Machine-learning estimates, not calculations

{"compound": "NbAu2 (10-11) with a V3Si (100) overlayer", "method": "ML-predicted r²SCAN+rVV10", "work of separation [J/m²]": 3.87}